Machine-learning estimates, not calculations

| formula | system | theory | migration barrier [eV] |
|---|---|---|---|
| Si | migration of the Bi_Si–v_Si pair, net charge 0 | ML-estimated DFT (r2SCAN) | 1.98 |